Estimated by a model fitted to DFT

Formula, Space group, System, Functional, Result
ZnO, -, "Fe_Zn-V_Zn pair in the -3 charge state, wurtzite", estimated HSE06, migration barrier 0.98 eV
ZrO2, -, "Ca substituting Zr and migrating via a Zr vacancy, q = -6, monoclinic", ML-predicted HSE06, kinetic barrier to long-range diffusion 2.6 eV
GeO2, P3121, "B migration by the interstitial mechanism, α-quartz, charge +1", ML-predicted r2SCAN, migration barrier 1.48 eV
SiC, -, "Cu_Si with a neighbouring V_Si [+2], 4H", ML-HSE06, kinetic barrier to long-range diffusion 4.47 eV
Y2O3, Ia-3, "Cl on the O site paired with a O vacancy with charge +3, bixbyite", estimated r2SCAN, migration energy 1.71 eV
bulk 2H-MoS2, -, +1 state of interstitial Pt atoms, estimated r2SCAN, migration enthalpy 0.76 eV
Al2O3, R-3c, "interstitially diffusing As, q = +3, corundum", ML-r2SCAN, diffusion barrier 2.83 eV
monoclinic HfO2, -, mobile interstitial Mn with charge +4, ML-estimated r2SCAN, migration barrier 2.66 eV
ZnSe, F-43m, "Zn-site Ti with an adjacent Zn vacancy with charge -2, zinc-blende", surrogate r2SCAN, rate-limiting migration barrier 1.5 eV
Si, Fd-3m, "vacancy-assisted Zr on Si sites (with V_Si) with charge 0, diamond-cubic", estimated r2SCAN, migration barrier 2.16 eV
orthorhombic YF3, -, S_i carrying total charge +2, ML-estimated r2SCAN, rate-limiting migration barrier 1.22 eV
C, Fd-3m, "Be_C + V_C complex, q = 0, diamond-cubic", surrogate HSE06, long-range migration barrier 6.03 eV
BAs, F-43m, "Li_B–V_B pair with charge +1, zinc-blende", estimated r2SCAN, migration barrier 3.02 eV
GaN, P63mc, "Cl_N–V_N pair [+3], wurtzite", ML-predicted r2SCAN, energy barrier for diffusion (excluding formation) 3.95 eV
GaP, F-43m, "vanadium migration by the interstitial mechanism, zinc-blende, charge +3", estimated r2SCAN, migration barrier 1.43 eV
NiSi2, Fm-3m, "Ga on the Ni site paired with a Ni vacancy, fluorite-type", ML-estimated r2SCAN, migration enthalpy 3.19 eV